Surrogate-model predictions

According to ML-estimated r²SCAN+rVV10, Fm-3m AcH2(111) on P3121 BiPO4(0001) (remark: this method failed a lab check: work of separation) has a separation work of 1.81 J/m2.
At the ML-estimated r²SCAN+rVV10 level, Pnnm OsP2(101) on F-43m GaAs(100) shows a separation work of 1.95 J/m2.
According to ML-estimated r²SCAN+rVV10, an Ir (111) coating on N-terminated δ-MoN-type MoN (11−20) (remark: this method has passed no lab check, and failed one on pairs that react) has an ideal work of separation (W_sep) of 2.62 J/m2.
According to ML-estimated r²SCAN+rVV10, tetragonal PbTiO3 (100) covered by tetragonal PbClF (001) has a separation work of 0.79 J/m2.
According to ML-estimated r²SCAN+rVV10, rhombohedral KLaS2 (0001) covered by hexagonal WC (10-11) (remark: this method failed a lab check: work of separation) has a separation work of 0.3 J/m2.
According to ML-estimated r²SCAN+rVV10, cubic Cs2GeF6 (110) covered by hexagonal NiAs (10-10) (remark: this method failed a lab check: work of separation) has a separation work of 0.18 J/m2.
According to ML-estimated r²SCAN+rVV10, Pnma PtGe(011) on R-3m Sb2Te3(0001) (remark: this method failed a lab check: work of separation) has a separation work of 0.45 J/m2.
According to ML-estimated r²SCAN+rVV10, Fm-3m Ca(100) on Cmc21 Bi2GeO5(100) (remark: this method failed a lab check: work of separation) has a separation work of 2.83 J/m2.